# ML estimates for known or invented materials (not simulated directly)

When a Tl-on-Pb substitution in MnPb15S48 in P3m1 (in the growth that favours it most) is calculated with ML-r2SCAN with HSE06 band edges (remark: further charges may be stable), the formation energy with Fermi level in mid gap is 0.3 eV.

We ran an ML model of the study of a defect (r2SCAN+rVV10, against HSE06's band edges, with one trapped carrier's self-interaction removed) on a Ba-on-K substitution in LaTlK2I6 in R3 (remark: further charges may be stable) and found that its defect's formation energy in mid-gap, under the growth that favours it is 0.3 eV.